Properties predicted by machine learning for materials that may not exist (not simulated directly).

ML-PBEsol predicts that the (100) face of TaPt (Pmma) has a WF of 4.92 eV.